compound	space group	case	theory	remark	result
GeN	P3m1	S on N's site	ML-r2SCAN with HSE06 band edges	further charges may be stable	transition level above valence band (+1/0) 1.75 eV
FeCu₅Zn₆	#71	-	ML-r2SCAN meta-GGA	-	plasma frequency 5.27 eV
Hf₂Zr₁₆In₉Ga₃Co₃	#69	-	ML-r2SCAN meta-GGA	-	estimated band gap 0.00 eV
TiAl₂ on AlN(000-1)	-	-	ML-r2SCAN with HSE06 band edges	this method failed a lab check	electron barrier 1.66 eV